Properties predicted by machine learning (not calculations)

With ML-r2SCAN+U shifted to the HSE06 gap, we obtain for V2GaRhWO10 (#31) an index of refraction along c at a wavelength of 589 nm of 3.01.
Calculations on BiMg2NbO6 (#146) with ML-r2SCAN shifted to the HSE06 gap yield an index of refraction along c at a wavelength of 589 nm of 2.20.